According to ML-r2SCAN+U, Ba$_2$AlFeO$_5$ (Ima2, no. 46) (remark: without LO-TO splitting) has a maximum zone-center phonon frequency (no LO-TO splitting) of 817 1/cm. According to ML-r2SCAN+rVV10, Cs$_2$HgY(SH)S$_3$ (P-1, no. 2) (remark: without LO-TO splitting) has a maximum zone-center phonon frequency (no LO-TO splitting) of 2478 1/cm.